Machine-learning estimates, not calculations

monoclinic HfO2 (P21/c), first-neighbour pair formed by the C_O substitutional defect and the I_O substitutional defect / ML-predicted HSE06 (remark: shallow levels aren't counted) / transition level above valence band (+1/-1) 3.29 eV
beta-Ga2O3 (C2/m), H interstitial with Se substituting for O as its nearest neighbour / ML-estimated HSE06 / E_B (neutral) 0.04 eV